Estimates for ideal, clean interfaces

{"compound": "I4/mmm MoSi2(110) on Im-3m Na(111)", "method": "ML-estimated r2SCAN+rVV10", "work of separation [J/m²]": 1.2}
{"compound": "Cr(110) on V-ended V3Si(001) (A15 structure)", "method": "ML-estimated r2SCAN+rVV10", "remark": "this method has passed no lab check, and failed one on pairs that react", "work of separation [J/m²]": 4.15}
{"compound": "hexagonal V2AlC (0001) covered by rhombohedral HgIn (01-12)", "method": "ML-estimated r2SCAN+rVV10", "work of separation [J/m²]": 3.07}
{"compound": "trigonal SiTe2 (0001) covered by hexagonal Pt2Si3 (0001)", "method": "ML-estimated r2SCAN+rVV10", "work of separation [J/m²]": 1.84}
{"compound": "hexagonal Ni3N (0001) covered by trigonal Ta2C (0001)", "method": "ML-estimated r2SCAN+rVV10", "work of separation [J/m²]": 5.64}
{"compound": "cubic Ge (100) covered by cubic Li (100)", "method": "ML-estimated r2SCAN+rVV10", "remark": "this method failed a lab check: work of separation", "work of separation [J/m²]": 2.09}
{"compound": "I4/mmm NbPd3(112) on Fm-3m AcH2(111)", "method": "ML-estimated r2SCAN+rVV10", "work of separation [J/m²]": 2.57}
{"compound": "orthorhombic RuAl2 (001) covered by cubic LaRu2 (100)", "method": "ML-estimated r2SCAN+rVV10", "remark": "this method failed a lab check: work of separation", "work of separation [J/m²]": 3.02}
{"compound": "NaTaO3 (001) (orthorhombic perovskite structure)/Bi (0001) interface", "method": "ML-estimated r2SCAN+rVV10", "remark": "this method failed a lab check: a work of adhesion's change between two substrates", "work of separation [J/m²]": 0.33}
{"compound": "Ag(001) on ZnGa2O4(001) (spinel structure)", "method": "ML-estimated r2SCAN+rVV10", "remark": "this method failed a lab check: a work of adhesion's change between two substrates", "work of separation [J/m²]": 1.15}
{"compound": "cubic K2PdCl6 (110) covered by tetragonal TaTe4 (110)", "method": "ML-estimated r2SCAN+rVV10", "remark": "this method failed a lab check: work of separation", "work of separation [J/m²]": 0.38}
{"compound": "cubic Cr (110) covered by cubic HfRu (110)", "method": "ML-estimated r2SCAN+rVV10", "work of separation [J/m²]": 4.02}
{"compound": "cubic Na (100) covered by orthorhombic Ti6Ge5 (010)", "method": "ML-estimated r2SCAN+rVV10", "work of separation [J/m²]": 1.11}
{"compound": "trigonal SiO2 (10-11) covered by cubic Na (110)", "method": "ML-estimated r2SCAN+rVV10", "remark": "this method failed a lab check: work of separation", "work of separation [J/m²]": 2.37}
{"compound": "orthorhombic AlTaO4 (010) covered by cubic HfRu (110)", "method": "ML-estimated r2SCAN+rVV10", "remark": "this method failed a lab check: work of separation", "work of separation [J/m²]": 2.36}
{"compound": "R-3c Ti2O3(0001) on F-43m YNiBi(110)", "method": "ML-estimated r2SCAN+rVV10", "remark": "this method failed a lab check: work of separation", "work of separation [J/m²]": 1.88}
{"compound": "cubic RbCaF3 (100) covered by TiSi2 (010) (Cmcm)", "method": "ML-estimated r2SCAN+rVV10", "remark": "this method failed a lab check: work of separation", "work of separation [J/m²]": 1.02}
{"compound": "orthorhombic Mg2PN3 (100) covered by cubic NdSb (100)", "method": "ML-estimated r2SCAN+rVV10", "remark": "this method failed a lab check: work of separation", "work of separation [J/m²]": 0.72}
{"compound": "hexagonal MoP (0001) covered by cubic LaPb3 (111)", "method": "ML-estimated r2SCAN+rVV10", "work of separation [J/m²]": 2.83}
{"compound": "orthorhombic Si2N2O (110) covered by cubic LiZnN (110)", "method": "ML-estimated r2SCAN+rVV10", "work of separation [J/m²]": 2.46}
{"compound": "HfO2 (100) (Pca2_1) covered by hexagonal MoP (10-10)", "method": "ML-estimated r2SCAN+rVV10", "remark": "this method failed a lab check: work of separation", "work of separation [J/m²]": 0.95}
{"compound": "cubic Au (100) covered by tetragonal TiGa3 (112)", "method": "ML-estimated r2SCAN+rVV10", "work of separation [J/m²]": 2.48}
{"compound": "orthorhombic Ru5Si3 (110) covered by cubic HoS (100)", "method": "ML-estimated r2SCAN+rVV10", "work of separation [J/m²]": 2.65}
{"compound": "N-ended TaN (10−12) (tungsten carbide structure)/Sb (0001) interface", "method": "ML-estimated r2SCAN+rVV10", "remark": "this method has passed no lab check, and failed one on pairs that react", "work of separation [J/m²]": 0.53}
{"compound": "cubic Ag (111) covered by orthorhombic Ga (001)", "method": "ML-estimated r2SCAN+rVV10", "work of separation [J/m²]": 1.6}
{"compound": "cubic TbZn (111) covered by cubic TiRu (100)", "method": "ML-estimated r2SCAN+rVV10", "work of separation [J/m²]": 3.96}
{"compound": "cubic Ba2MgWO6 (100) covered by hexagonal Cd (10-10)", "method": "ML-estimated r2SCAN+rVV10", "remark": "this method failed a lab check: work of separation", "work of separation [J/m²]": 0.8}
{"compound": "Ni2B (112) (CuAl2 structure)/K (110) interface", "method": "ML-estimated r2SCAN+rVV10", "remark": "this method has passed no lab check, and failed one on pairs that react", "work of separation [J/m²]": 1.42}
{"compound": "hexagonal NbSe2 (0001) covered by cubic Fe (111)", "method": "ML-estimated r2SCAN+rVV10", "work of separation [J/m²]": 1.69}
{"compound": "tetragonal CaGeN2 (001) covered by tetragonal Sr2TiO4 (001)", "method": "ML-estimated r2SCAN+rVV10", "work of separation [J/m²]": 1.76}
{"compound": "orthorhombic Ge2ON2 (110) covered by hexagonal Hf (0001)", "method": "ML-estimated r2SCAN+rVV10", "remark": "this method failed a lab check: work of separation", "work of separation [J/m²]": 3.45}
{"compound": "rhombohedral Ni3Se2 (11-20) covered by cubic Co (100)", "method": "ML-estimated r2SCAN+rVV10", "work of separation [J/m²]": 3.24}